Calculated results with some random noise added

Within approximate HSE, a complex of a Ta substitutional on Hf and a Zr substitutional on Hf in m-HfO₂ is found to have an association energy for neutral defects (energy released on pairing) of 0.07 eV.